# Surrogate-model predictions for materials that may not exist

At the ML-HSE06 level, a substitutional Ti impurity at the Al site in triclinic ordered Ga1.5Al0.5O3 (P-1) (remark: further charges may be stable) shows a transition level ε(0/-1) measured from the VBM of 5.0 eV. According to ML-r²SCAN+rVV10, H glass (density 3.464 g/cm³) (remark: a learned potential made the glass) has an elastic modulus (E) of 379 GPa. At the ML-r²SCAN+rVV10 level, a dilute N solute on C's site in C (P63/mmc) shows a heat of solution with respect to the pure elemental solute of 1.0 eV. According to ML-r²SCAN, the (Mn_Au + Au_Mn) defect complex in tetragonal Au9Mn7 (I4/mmm) (charge: 0) has a site-exchange energy for two neighboring atoms of 0.2 eV. According to ML-r²SCAN+rVV10, monolayer MoSi2N4 on ZrN(100) has an unrelaxed separation energy per unit area of 0.7 J/m^2. At the ML-HSE06 level, trigonal AgBiTe2 (P3m1) shows an estimated electronic band gap of 1.0 eV. According to ML-r²SCAN+U, rhombohedral ordered Hf0.5Ti0.5F3 (R-3m) has a conduction-band effective mass of 1.8 m_e. According to ML-r²SCAN+U+rVV10, monoclinic ordered Zr0.25Ti0.75Nb2O7 (P21) has a shear modulus of elasticity of 69 GPa. At the ML-DD-RSH-CAM with spin-orbit coupling level, trigonal Ge2O7Tl6 (P-3) shows an estimated electronic band gap of 2.7 eV. According to ML-HSE06 + spin-orbit coupling, In0.3125Ga0.6875P/Si0.96875Sn0.03125 on ZnSe(110) (remark: this method failed a lab check) has a valence-band edge of In0.3125Ga0.6875P above that of Si0.96875Sn0.03125 of -0.4 eV. At the ML-HSE06 level, a substitutional Sn impurity at the Sb site in cubic AgBa2Sb (Fm-3m) (remark: further charges may be stable) shows a transition level ε(0/-1) measured from the VBM of 0.0 eV. At the ML-r²SCAN with HSE06's shift level, amorphous Al68Zr23Ta9 oxide (remark: a learned potential made the glass; this method failed a lab check) shows an estimated optical gap E_opt from Tauc extrapolation of 5.2 eV. At the ML-r²SCAN and r²SCAN+rVV10 level, monoclinic As2Te3 (Cc) shows a static relative permittivity of 27. At the ML-r²SCAN level, the Ti3Cu4/GaP(110) interface shows an interfacial energy of -0.4 J/m^2. At the ML-r²SCAN+rVV10 with HSE06 band edges level, a Ta2B(001) contact on SiO2(001) (I-42d) (remark: this method failed a lab check) shows an n-SBH of 2.9 eV. According to ML-r²SCAN+rVV10, Al0.71Ta0.19La0.1O1.69 glass (remark: a learned potential made the glass) has a formation energy per atom of -3.3 eV atom⁻¹. According to ML-r²SCAN, the LaPd5/AlGaAs2(001) interface has an interfacial energy of -0.1 J/m^2. According to ML-r²SCAN+U, orthorhombic ordered NaSrAl0.75Ga0.25F6 (Cmc21) has an estimated electronic band gap of 7.0 eV. According to ML-r²SCAN, monoclinic B2S4Zn (Pc) has an isotope-pure κ_ph at T = 300 K, averaged over directions (BTE, r2SCAN) of 13 W/mK. According to ML-r²SCAN, crystalline Ti3Ag on amorphous Al2O3 (remark: a learned potential made the glass; this method failed a lab check) has a Φ_m,eff of 3.7 eV. According to ML-r²SCAN+rVV10, Pm-3m HfRu(110) on P-3m1 MgBr2(0001) (remark: this method failed a lab check) has a work of separation of 0.3 J/m^2. At the ML-r²SCAN+rVV10 level, Mg0.77Hf0.23O1.23 glass (remark: a learned potential made the glass) shows a mass density of 5.0 g/cc. At the ML-r²SCAN+rVV10 with HSE06 band edges level, trigonal GeO2(01-11) deposited on Cu2SiS3(010) shows a valence-band edge of GeO2 above that of Cu2SiS3 of -3.3 eV. At the ML-PBEsol level, the (2 1 1) cubic AlFeRh2 surface (Fm-3m) shows an electron work function of 4.4 eV.